Estimates for ideal, clean interfaces

TaSe3(001) (P2_1/m)/Y3Al5O12(110) (Ia-3d) stack
functional: estimated r2SCAN+rVV10
remark: this method failed a lab check: work of separation
work of separation: 0.8 J/m²

ErMg(111) (Pm-3m)/LaH2(111) (Fm-3m) stack
functional: estimated r2SCAN+rVV10
work of separation: 1.5 J/m²

RbTbSe2(0001) (R-3m)/BaHCl(001) (P4/nmm) stack
functional: estimated r2SCAN+rVV10
work of separation: 0.1 J/m²

Ga(010) on top of Mo2C(101)
functional: estimated r2SCAN+rVV10
remark: this method has passed no lab check, and failed one on pairs that react
work of separation: 3 J/m²

Ta2Ni(101) (I4/mcm)/Ni2B(101) (I4/mcm) stack
functional: estimated r2SCAN+rVV10
work of separation: 5.1 J/m²

Pnma Pt2Ge3(100) on Immm Nb3B4(001)
functional: estimated r2SCAN+rVV10
work of separation: 4.3 J/m²

TaAs2(20-1) (C2/m)/CaMg2Bi2(10-11) (P-3m1) stack
functional: estimated r2SCAN+rVV10
remark: this method failed a lab check: work of separation
work of separation: 0.8 J/m²

ZrSi(111) (Cmcm)/SrZn2As2(10-11) (P-3m1) stack
functional: estimated r2SCAN+rVV10
remark: this method failed a lab check: work of separation
work of separation: 1 J/m²

P63/mmc Ti(0001) on I4/mmm Ba2ZrO4(001)
functional: estimated r2SCAN+rVV10
remark: this method failed a lab check: work of separation
work of separation: 1.5 J/m²

Nb3Au(110) (Pm-3n)/ZnTe(110) (F-43m) stack
functional: estimated r2SCAN+rVV10
remark: this method failed a lab check: work of separation
work of separation: 2.2 J/m²

P21/m HfTe3(001) on Fm-3m Pd(111)
functional: estimated r2SCAN+rVV10
work of separation: 1.9 J/m²

Re(10-10) (P6_3/mmc)/MoSi2(101) (I4/mmm) stack
functional: estimated r2SCAN+rVV10
work of separation: 4.4 J/m²

PtGe(001) (Pnma)/Co2FeAl(110) (Fm-3m) stack
functional: estimated r2SCAN+rVV10
work of separation: 2.9 J/m²

MgH2(100) (P4_2/mnm)/As2Se3(010) (P2_1/c) stack
functional: estimated r2SCAN+rVV10
work of separation: 0.3 J/m²

Pm-3m LiTl(110) on Pm-3m ScAl3(110)
functional: estimated r2SCAN+rVV10
work of separation: 1.5 J/m²

NiSb(0001) (P6_3/mmc)/Pt(110) (Fm-3m) stack
functional: estimated r2SCAN+rVV10
work of separation: 4.1 J/m²

YMg(110) (Pm-3m)/MgPd(110) (Pm-3m) stack
functional: estimated r2SCAN+rVV10
work of separation: 2.3 J/m²

SrMoO4(001) (I4_1/a)/ZnGeN2(010) (Pna2_1) stack
functional: estimated r2SCAN+rVV10
work of separation: 1.6 J/m²

ZrSi(001) (Cmcm)/Mo2C(010) (Pbcn) stack
functional: estimated r2SCAN+rVV10
work of separation: 4.1 J/m²

Mo3Ga(110) (Pm-3n)/V(110) (Im-3m) stack
functional: estimated r2SCAN+rVV10
work of separation: 5.4 J/m²

BiOBr(001) (P4/nmm)/BaCu4S3(010) (Cmcm) stack
functional: estimated r2SCAN+rVV10
work of separation: 0.4 J/m²

V2B3(010) (Cmcm)/HfSi(001) (Pnma) stack
functional: estimated r2SCAN+rVV10
work of separation: 3.7 J/m²

CaWO4(001) (I4_1/a)/Gd3NbO7(010) (Cmcm) stack
functional: estimated r2SCAN+rVV10
work of separation: 1.4 J/m²

NiAl(110) on top of YVO4(110)
functional: estimated r2SCAN+rVV10
remark: this method failed a lab check: a work of adhesion's change between two substrates
work of separation: 0.8 J/m²